compound	space group	method	max. e31,f (clamped film) [C m⁻²]
CaCuIrO6	C2	ML-PBEsol+U	0.69
LaBiNb2O8	I-4m2, no. 119	ML-r2SCAN meta-GGA	1.69
Ba2SiF5	Cm, no. 8	ML-r2SCAN+rVV10 and r2SCAN	0.353
LiCd2GaS4	Pmn21, no. 31	ML-r2SCAN meta-GGA	0.37
VBO4	I-4, no. 82	ML-r2SCAN meta-GGA	0.37
Ag2Ga2Po3S	C2	ML-r2SCAN meta-GGA	0.272
CuAlSnTe4	Cm, no. 8	ML-r2SCAN+rVV10 and r2SCAN	0.156
ZrBi2Sb9F60	C2, no. 5	ML-r2SCAN and PBEsol+U	0.100
LiNbB2O6	Pmn21, no. 31	ML-r2SCAN meta-GGA	1.17
AgMg2AlO4	I-42m, no. 121	ML-r2SCAN+rVV10 and r2SCAN	0.57
Ba3Ca5Al2SiTe9	P23, no. 195	ML-r2SCAN+rVV10 and r2SCAN	0.203
MnBi2HfO6	R3	ML-r2SCAN+U and HSE06	5.1
MnTiSnO6	P42nm, no. 102	ML-r2SCAN+U and HSE06	0.252
BiPSe3	R3c, no. 161	ML-r2SCAN+rVV10 and r2SCAN	0.98
BeNiHfS4	Pc, no. 7	ML-r2SCAN+rVV10 and r2SCAN	0.37
MgAl2Te3S	P1	ML-r2SCAN+rVV10 and r2SCAN	0.188
Cu3ZnF8	P1, no. 1	ML-r2SCAN+U and HSE06	0.242
MgAlON	Pca21, no. 29	ML-r2SCAN meta-GGA	1.37
RbN	P212121, no. 19	ML-r2SCAN+rVV10 and r2SCAN	0.188
C24H20GaRb	I-42m	ML-r2SCAN+rVV10 and r2SCAN	0.047
BaAl2F8	C2	ML-r2SCAN meta-GGA	0.56
RbVCuBr3Cl2	P63cm, no. 185	ML-r2SCAN+U+rVV10 and HSE06	0.134
wurtz-stannite AgCd2GaS4	-	ML-r2SCAN meta-GGA	0.42
SrTiSi3O9	P-6c2, no. 188	ML-r2SCAN meta-GGA	0.070
KMnI3	P63cm, no. 185	ML-r2SCAN+U+rVV10 and HSE06	0.111
Ca3Sc4O9	R3, no. 146	ML-r2SCAN meta-GGA	0.93
Ag2Ga2Se3O	C2, no. 5	ML-r2SCAN meta-GGA	0.53
Cr2Te14SeO47	C2, no. 5	ML-r2SCAN meta-GGA	0.278
Ca6Si2Hg3P8	P3m1, no. 156	ML-r2SCAN meta-GGA	0.46
Li3As3H6S4O8	Pna21, no. 33	ML-r2SCAN meta-GGA	0.154
Sr3Ga2O6	R3, no. 146	ML-r2SCAN meta-GGA	0.66
BaCd3O4	P-43m, no. 215	ML-r2SCAN meta-GGA	1.28